Output of a DFT surrogate for known or invented materials (not calculations).

Calculations on Pt alloyed with K (T = 550 K) with ML-r2SCAN yield a free energy change per solute atom on segregation from the bulk to grain boundaries of -1.32 eV. Calculations on Y in Ta at 900 K with ML-r2SCAN yield a free energy change per solute atom on segregation from the bulk to grain boundaries of -0.92 eV. With ML-r2SCAN, we obtain for Cu alloyed with In (T = 800 K) a free energy change per solute atom on segregation from the bulk to grain boundaries of -0.54 eV. With ML-r2SCAN, we obtain for Ir alloyed with As (T = 600 K) a free energy change per solute atom on segregation from the bulk to grain boundaries of -1.13 eV. Calculations on Pt alloyed with Zr (T = 750 K) with ML-r2SCAN yield a free energy change per solute atom on segregation from the bulk to grain boundaries of -0.16 eV. Calculations on Al alloyed with Nb (T = 800 K) with ML-r2SCAN yield a free energy change per solute atom on segregation from the bulk to grain boundaries of -0.36 eV. Calculations on Pd alloyed with Ir (T = 450 K) with ML-r2SCAN yield a free energy change per solute atom on segregation from the bulk to grain boundaries of -0.15 eV. Calculations on Ni alloyed with V (T = 500 K) with ML-r2SCAN yield a free energy change per solute atom on segregation from the bulk to grain boundaries of -0.19 eV. Calculations on Ni alloyed with Tc (T = 800 K) with ML-r2SCAN yield a free energy change per solute atom on segregation from the bulk to grain boundaries of -0.22 eV. With ML-r2SCAN, we obtain for Ti in Rh at 550 K a free energy change per solute atom on segregation from the bulk to grain boundaries of -0.16 eV. Calculations on Ti alloyed with Re (T = 650 K) with ML-r2SCAN yield a free energy change per solute atom on segregation from the bulk to grain boundaries of -0.44 eV. Calculations on Pt alloyed with C (T = 550 K) with ML-r2SCAN yield a free energy change per solute atom on segregation from the bulk to grain boundaries of -0.36 eV. Calculations on Ti alloyed with Tl (T = 900 K) with ML-r2SCAN yield a free energy change per solute atom on segregation from the bulk to grain boundaries of -0.33 eV. Calculations on K in Mo at 600 K with ML-r2SCAN yield a free energy change per solute atom on segregation from the bulk to grain boundaries of -2.28 eV. Calculations on Ni alloyed with In (T = 600 K) with ML-r2SCAN yield a free energy change per solute atom on segregation from the bulk to grain boundaries of -0.74 eV. Calculations on Al alloyed with B (T = 500 K) with ML-r2SCAN yield a free energy change per solute atom on segregation from the bulk to grain boundaries of -0.84 eV.